Within ML-r²SCAN, tetragonal Ga₂YLa (space group P4/mmm, no. 123) is found to have a bare plasma frequency ωpl of 4.0 eV.
Within ML-r²SCAN, monoclinic Bi₄Fe (space group C2/m, no. 12) (remark: without LO-TO splitting) is found to have a highest-frequency Γ mode without LO–TO splitting of 204 cm^-1.
the YSe/AlGaN₂(0001) interface was studied in ML-r²SCAN with HSE06 band edges (remark: this method failed a lab check), where its n-type SBH equals 1.1 eV.
triclinic C₂₅H₂₀N₂O₈ (space group P1, no. 1) was studied in ML-r²SCAN+rVV10, where its ΔHf equals -0.2 eV/atom.
Within ML-r²SCAN+rVV10, triclinic GaPTeSe₃ (space group P1, no. 1) is found to have a hole effective mass mp* of 0.7 mₑ.
Within ML-r²SCAN+rVV10, rhombohedral TiSc₃Mg₂S₈ (space group R3̄m, no. 166) is found to have an average electron effective mass of 1.1 mₑ.
Within ML-DD-RSH-CAM, the Nb_Hf defect in triclinic ZrHf₇O₁₆ (space group P1, no. 1) (remark: further charges may be stable) is found to have an ε(+/0) − Ev of 4.1 eV.
Within ML-GGA-PBEsol, cubic VNiNb (space group F4̄3m, no. 216) is found to have a shear modulus of 68 GPa.